## monoclinic Ga2Mn4Ru2Si (C2/m, #12)
ML-r2SCAN results
K0: 134 GPa

## Sc2Co2NiSi (Cmcm)
ML-r2SCAN results
K0: 144 GPa

## rhombohedral Ca2In3MnRhSi3 (R-3m, #166)
ML-r2SCAN results
K0: 70 GPa

## monoclinic C3Fe2Ho2 (C2/m, #12)
ML-r2SCAN results
K0: 138 GPa

## rhombohedral NNb4P3 (R3m, #160)
ML-r2SCAN results
K0: 212 GPa

## tetragonal As4SiSr4 (P4_2/nmc, #137)
ML-r2SCAN+rVV10 results
K0: 48 GPa

## orthorhombic K3NpO6Rb2 (Cmmm, #65)
ML-r2SCAN results
K0: 43 GPa

## monoclinic CaFNa2O4P (P2_1, #4)
ML-r2SCAN results
K0: 66 GPa

## tetragonal GaNi2Sc7 (P4_2/nmc, #137)
ML-r2SCAN results
K0: 77 GPa

## tetragonal Ga11MgPd4 (P4/mmm, #123)
ML-r2SCAN results
K0: 93 GPa

## tetragonal NaO5Ti4 (P4_2/mmc, #131)
ML-r2SCAN results
K0: 186 GPa

## rhombohedral NiO3Po (R3c, #161)
ML-r2SCAN results
K0: 114 GPa

## rhombohedral Ir3MgSi7 (R-3c, #167)
ML-r2SCAN results
K0: 180 GPa

## Nb4ReNiRh4O7 (P2/c)
ML-r2SCAN results
K0: 228 GPa

## rhombohedral Cr2GeN (R-3m, #166)
ML-r2SCAN results
K0: 136 GPa

## monoclinic CoMn2Si3 (P2_1, #4)
ML-r2SCAN results
K0: 191 GPa

## monoclinic Ca2S2Se2SnY (P2_1/c, #14)
ML-r2SCAN results
K0: 54 GPa

## hexagonal ordered Hf0.5Ti1.5GaC (P6_322, #182)
ML-r2SCAN results
K0: 151 GPa

## cubic N32Sr31Ti (Pm-3m, #221)
ML-PBEsol results
K0: 77 GPa

## triclinic Mg3NiO12V4 (P1, #1)
ML-r2SCAN results
K0: 169 GPa

## tetragonal As14Ca2K12Mg9Zn4 (P-4n2, #118)
ML-r2SCAN results
K0: 34 GPa

## monoclinic AlCo2LaO3S2 (P2_1/c, #14)
ML-r2SCAN+U results
K0: 85 GPa

## Nb2Fe3Lu (P63/mmc)
ML-r2SCAN results
K0: 136 GPa

## triclinic OS3V2 (P-1, #2)
ML-r2SCAN+rVV10 results
K0: 51 GPa